# Output of a DFT surrogate for materials that may not exist (not calculations)

## amorphous HfO$_{2}$–Al$_{2}$O$_{3}$–WO$_{3}$–Ga$_{2}$O$_{3}$ (65.8 mol% HfO$_{2}$, 23.4 mol% Al$_{2}$O$_{3}$, 7.6 mol% WO$_{3}$, 3.2 mol% Ga$_{2}$O$_{3}$)
ML-r²SCAN with HSE06's shift results
remark: a learned potential made the glass; this method failed a lab check
predicted optical band gap (Tauc): 4.52 eV